Machine-learning estimates (not first-principles results):

[ML-r2SCAN+rVV10] non-crystalline 90.1HfO2-5.5Sc2O3-4.4Y2O3 (mol%) (remark: a learned potential made the glass): modulus of elasticity in tension = 147 GPa
[ML-r2SCAN+rVV10] amorphous Al35In34Zn31 oxide (remark: a learned potential made the glass): modulus of elasticity in tension = 110 GPa
[ML-r2SCAN+rVV10] non-crystalline 57Bi2O3-43P2O5 (mol%) (remark: a learned potential made the glass): modulus of elasticity in tension = 49.1 GPa
[ML-r2SCAN+rVV10] non-crystalline In36Te64 (remark: a learned potential made the glass): modulus of elasticity in tension = 25.7 GPa
[ML-r2SCAN+rVV10] non-crystalline 26.6Al2O3-43ZrO2-30.4SiO2 (mol%) (remark: a learned potential made the glass): modulus of elasticity in tension = 118 GPa
[ML-r2SCAN+rVV10] amorphous Al70Fe30 oxide (remark: a learned potential made the glass): modulus of elasticity in tension = 142 GPa
[ML-r2SCAN+rVV10] non-crystalline 51.7In2O3-20.7Ga2O3-27.6SiO2 (mol%) (remark: a learned potential made the glass): modulus of elasticity in tension = 101 GPa
[ML-r2SCAN+rVV10] amorphous Ge46W35Ga19 oxide (remark: a learned potential made the glass): modulus of elasticity in tension = 40.2 GPa
[ML-r2SCAN+rVV10] non-crystalline Pb13Te61Se26 (remark: a learned potential made the glass): modulus of elasticity in tension = 19.9 GPa
[ML-r2SCAN+rVV10] non-crystalline Sb20Si27S53 (remark: a learned potential made the glass): modulus of elasticity in tension = 16.6 GPa
[ML-r2SCAN] amorphous Co56B19Fe25 (remark: a learned potential made the glass; the modulus is about 15% above a fully relaxed glass's): modulus of elasticity in tension = 178 GPa
[ML-r2SCAN+rVV10] amorphous Ga69Cr20La11 oxide (remark: a learned potential made the glass): modulus of elasticity in tension = 92 GPa